crystal, functional, free energy of segregation to grain boundaries [eV]
Pd dissolved in Rh at 750 K, ML-r2SCAN, -0.24
P dissolved in Ru at 800 K, ML-r2SCAN, -1.39
Ge dissolved in Cu at 500 K, ML-r2SCAN, -0.39
I dissolved in Cu at 400 K, ML-r2SCAN, -1.32